| Crystal | Space group | Method | Energy of the lowest non-ferromagnetic order relative to the ferromagnetic state [meV per magnetic atom] |
|---|---|---|---|
| Ni₂CoTa | Amm2 | ML-r2SCAN | -18 |
| VFeYLaO₆ | P2₁ | ML-r2SCAN+U | -69 |
| CuTa | R3̄m | ML-r2SCAN | 1 |
| Hf₇MnS₁₆ | P1 | ML-r2SCAN0 | -2 |
| CuFrCrO5 | P-1 | ML-r2SCAN+U | -12 |
| AgCo₄GeO₈ | Pnma | ML-r2SCAN+U | -12 |
| FeSrNO₄ | Pnma | ML-HSE06 | -61 |
| SnMnI₄ | P2₁ | ML-r2SCAN+U+rVV10 | -2 |